Estimates, from a fitted model

Columns: ML-estimated band gap [eV]; ML-estimated heat of formation [eV/atom]; ML-estimated rigidity modulus [GPa]; ML-estimated polycrystalline Young's modulus [GPa]; ML-estimated room-temperature thermal conductivity [W/mK]
Cs₂WO₁.₁₁Cl₄.₈₉ | 1.24, -1.84, 6.8, 17, 0.59
calcium lanthanum lead oxide CaLa₂Pb₃O₁₀ | 2.34, -2.20, 59, 150, 1.46
Cmc2₁ Li₀.₉Zn₀.₂₂Ge₁.₇₈Ga₀.₁N₃ | 3.67, -0.51, 90, 210, 13.6
gadolinium indium copper sulfide Gd₀.₇In₀.₃Cu₃S₃ | 1.63, -0.85, 32, 80, 0.79
indium gallium selenide In₀.₁₅Ga₃.₈₅Se₃ | 1.49, -0.60, 23, 59, 1.48
Ga₂Sn₃TeSe₁₀ | 1.59, -0.49, 14, 35, 0.94
titanium tin oxide Ti₀.₃Sn₀.₇O₂ (P4₂/mnm) | 3.48, -2.34, 100, 270, 19.3
iron zinc fluoride Fe₀.₉₉Zn₀.₀₁F₂ | 5.85, -2.48, 36, 90, 4.12